Q: What does ML-r²SCAN0 give for KSrTi2AlO8 (P1, No. 1)?
A: The electronic dielectric constant is 3.0.

Task: estimate the ML-HSE06 + SOC result for the In0.3125Ga0.6875As0.75Sb0.25/Zn0.6875Cd0.3125S0.375Te0.625 interface, strained to InP (001) (remark: this method failed a lab check).
Answer: valence band offset Ev(first layer) − Ev(second layer) 0.5 eV

Task: estimate the ML-r²SCAN+rVV10 result for Ba2ScCu2Si2 (R-3m, No. 166).
Answer: formation enthalpy -0.4 eV atom⁻¹

Task: estimate the ML-r²SCAN result for the (120) surface of Cu2HgGeTe4 (Pmn21) (from the bulk band edges).
Answer: ionisation energy 4.7 eV